Estimates from a network trained on simulations for materials that may not exist (not simulated directly).

ML-HSE06 on a learned potential's paths run on Li4Ta3SbO12 in R3, Li interstitial migration, ion charge: 1, path: the easiest finished: migration energy = 0.78 eV
ML-r2SCANh run on BaAl15As11S4O9 in P-1 finished: electronic dielectric constant = 5.51
ML-HSE06 + spin-orbit coupling run on Al0.1875Ga0.8125As/In0.5625Al0.4375As on In0.375Ga0.625As(001) (remark: this method failed a lab check) finished: electron barrier from Al0.1875Ga0.8125As into In0.5625Al0.4375As = 0.01 eV
ML-r2SCAN run on Ti4NiRu3 in Pmmm finished: K_0 = 211 GPa
ML-r2SCAN run on crystalline NbCo/amorphous ZrO2 interface (remark: a learned potential made the glass) finished: unrelaxed work of adhesion = 3.53 J m⁻²
ML-r2SCAN run on amorphous Si42Y30Al28 oxynitride with 22% N (remark: a learned potential made the glass) finished: estimated electronic gap counting tail states = 3.64 eV
ML-r2SCAN run on AlSb(110) with a ZrZn overlayer finished: γ_int = 0.47 J m⁻²
ML-r2SCAN+rVV10 with HSE06 band edges run on Pa-3 MgTe2(110) on I-42d CuAlSe2(110) finished: hole barrier from MgTe2 into CuAlSe2 = 0.16 eV
ML-r2SCAN run on Sc2(SeO4)3 in R-3c, neutral missing O atom, O-rich finished: E_form = 1.68 eV
ML-r2SCAN with HSE06 band edges run on RbKIn2Te4 in I422, Rb on In's site, in the growth that favours it most (remark: further charges may be stable) finished: midgap formation energy = 2.12 eV
ML-r2SCAN run on ZnNd2Os3As9 in Cm (remark: 4f levels left out) finished: estimated energy band gap = 0.00 eV
ML-r2SCAN+U run on Ga2CrWO6 in C2/c finished: effective mass of electrons = 4.2 m_0